# Values estimated by a neural network for known or invented materials (not first-principles results)

Cu(111)/1L α-In2Se3 (octahedral In down) junction
functional: ML-r²SCAN+rVV10 with HSE06 band edges
remark: this method failed a lab check
electron injection barrier: -0.5 eV

TiC(100)/1L α-In2Se3 (tetrahedral In down) junction
functional: ML-r²SCAN+rVV10 with HSE06 band edges
remark: this method failed a lab check
electron injection barrier: 0.6 eV

Ti(11-20)/1L α-In2Se3 (tetrahedral In down) junction
functional: ML-r²SCAN+rVV10 with HSE06 band edges
remark: this method failed a lab check
electron injection barrier: 0.4 eV

monolayer WSi2N4 on Sc(0001)
functional: ML-r²SCAN+rVV10 with HSE06 band edges
remark: this method failed a lab check
electron injection barrier: 0.1 eV

Pt(100)/1L GeS junction
functional: ML-r²SCAN+rVV10 with HSE06 band edges
remark: this method failed a lab check
electron injection barrier: 1.0 eV

monolayer α-In2Se3 (tetrahedral In down) on NbC(100)
functional: ML-r²SCAN+rVV10 with HSE06 band edges
remark: this method failed a lab check
electron injection barrier: 0.0 eV

Pt(110)/1L SnO junction
functional: ML-r²SCAN+rVV10 with HSE06 band edges
remark: this method failed a lab check
electron injection barrier: 2.2 eV

Pt(111)/1L GeSe junction
functional: ML-r²SCAN+rVV10 with HSE06 band edges
remark: this method failed a lab check
electron injection barrier: 1.0 eV

NbSe2/1L WSSe (S side down) junction
functional: ML-r²SCAN+rVV10 with HSE06 band edges
remark: this method failed a lab check
electron injection barrier: 1.5 eV

monolayer SnSe on PtTe
functional: ML-r²SCAN+rVV10 with HSE06 band edges
remark: this method failed a lab check
electron injection barrier: 1.2 eV

VSe2/1L GaTe junction
functional: ML-r²SCAN+rVV10 with HSE06 band edges
remark: this method failed a lab check
electron injection barrier: 1.4 eV

Mg(10-10)/1L ZrSe2 junction
functional: ML-r²SCAN+rVV10 with HSE06 band edges
remark: this method failed a lab check
electron injection barrier: 0.2 eV

monolayer WS2 on Cu(100)
functional: ML-r²SCAN+rVV10 with HSE06 band edges
remark: this method failed a lab check
electron injection barrier: 0.6 eV

1T-TaS2/1L PtS2 junction
functional: ML-r²SCAN+rVV10 with HSE06 band edges
remark: this method failed a lab check
electron injection barrier: 1.0 eV

monolayer GaS on Ta(111)
functional: ML-r²SCAN+rVV10 with HSE06 band edges
remark: this method failed a lab check
electron injection barrier: 1.7 eV

In(101)/1L WS2 junction
functional: ML-r²SCAN+rVV10 with HSE06 band edges
remark: this method failed a lab check
electron injection barrier: 0.3 eV